Estimated by a model fitted to DFT

ML-DFT-HSE06 gives the (As_Hf + W_Hf) complex in m-HfO₂ a complex binding energy (positive means attraction) for As_Hf⁺¹ + W_Hf⁺² -> (As_Hf-W_Hf)⁺³ of 0.1 eV.